## TaS2/ZrS2 monolayer contact
ML-r2SCAN+rVV10 results
work of separation without relaxation: 0.26 J m-2

## Sb(0001)/SnS2 monolayer contact
ML-r2SCAN+rVV10 results
work of separation without relaxation: 0.28 J m-2

## Tl(10-10)/ZrS3 monolayer contact
ML-r2SCAN+rVV10 results
work of separation without relaxation: 0.43 J m-2

## Ru(10-11)/BiOBr monolayer contact
ML-r2SCAN+rVV10 results
work of separation without relaxation: 0.65 J m-2

## Ni(100)/SnO monolayer contact
ML-r2SCAN+rVV10 results
work of separation without relaxation: 2.00 J m-2

## Tl(0001)/MoSe2 monolayer contact
ML-r2SCAN+rVV10 results
work of separation without relaxation: 0.48 J m-2

## Mo(100)/WSe2 monolayer contact
ML-r2SCAN+rVV10 results
work of separation without relaxation: 1.53 J m-2

## Bi(01-12)/Sb2Te3 monolayer contact
ML-r2SCAN+rVV10 results
work of separation without relaxation: 0.36 J m-2

## IrO2(110)/GaTe monolayer contact
ML-r2SCAN+rVV10 results
work of separation without relaxation: 0.65 J m-2

## Ti2CCl2/α-In2Se3 monolayer (octahedral In down) contact
ML-r2SCAN+rVV10 results
work of separation without relaxation: 0.24 J m-2

## Mo(110)/Sb2Te3 monolayer contact
ML-r2SCAN+rVV10 results
work of separation without relaxation: 2.92 J m-2

## Cu(110)/PbI2 monolayer contact
ML-r2SCAN+rVV10 results
work of separation without relaxation: 0.52 J m-2